Machine-learning estimates, not calculations

alpha-Al2O3, Ca substituting for Al directly beside S on the O sublattice by ML-estimated HSE06 -> E_B (neutral) 1.72 eV
hafnon, HfSiO4, P replacing a Si atom paired with a Cu interstitial by ML-predicted HSE06 -> fixed-charge binding energy for P_Si(-1) + Cu_i(+1) → P_Si–Cu_i(0) 1.86 eV